Formula; Space group; Method; Static dielectric constant κ
tetragonal Li2Lu2ClF7; #125; ML-DFT-r2SCAN; 8.4
Sr2Sc2Cd2O7; P21; ML-DFT-r2SCAN; 18.1